Estimates from a network trained on simulations:

Crystal & Method & Free energy change per solute atom on segregation from the bulk to grain boundaries [eV] \\
\hline
Au in Al at 650 K & ML-DFT-r2SCAN & -0.44 \\
manganese in nickel at 850 K & ML-DFT-r2SCAN & -0.21 \\